{"compound": "cubic Eu₂Ge₂O₇", "space_group": "Fd-3m", "system": "300 K", "method": "ML-DFT-r2SCAN", "κL (isotopically pure) [W/(m·K)]": 7.3}
{"compound": "2H-silver aluminum oxide", "system": "300 K", "method": "ML-DFT-r2SCAN", "κL (isotopically pure) [W/(m·K)]": 46}